Within ML-r2SCAN with HSE06 band edges, a copper-on-lutetium antisite defect (Cu_Lu) in LuCuS2 (space group #156) (growth conditions giving the lowest defect formation energy) (remark: further charges may be stable) is found to have a ΔHf (EF = E_VBM + Eg/2) of -0.08 eV.
Within ML-RPBE, the (114) surface of Ti2CoCu2Cd2 (space group I4/mmm) is found to have a N adsorption energy (RPBE) of -1.42 eV.
Pb6Si11S83 glass was studied in ML-r2SCAN+D3 (remark: a learned potential made the glass), where its energy of formation per atom equals -0.17 eV per atom.
Cu2S(101) with a ZrH2(101) overlayer was studied in ML-r2SCAN+rVV10 with HSE06 band edges (remark: this method failed a lab check), where its n-type Schottky barrier height equals 0.47 eV.
Within ML-r2SCAN+U, CrMnBiO5 (space group #55) is found to have a formation energy of -1.85 eV per atom.
An oxygen atom occupying a phosphorus lattice site (O_P) in SiP2 (space group #55) was studied in ML-HSE06 (remark: further charges may be stable), where its (+1/0) charge transition level above the VBM equals 1.02 eV.
Within ML-r2SCAN, Li4CdZnS4 (space group P-42m) is found to have a formation energy of -1.25 eV per atom.
the Sb2S3(100)/Si3Ge(210) [diamond structure (310)] interface was studied in ML-r2SCAN+rVV10 (remark: this method failed a lab check), where its separation work equals 1.03 J m-2.